Sr5P2Cu (Pbam) by ML-r²SCAN → estimated band gap 0.00 eV
interface between crystalline Sc and a-Al2O3 by ML-r²SCAN (remark: a learned potential made the glass) → unrelaxed W_sep 4.69 J m-2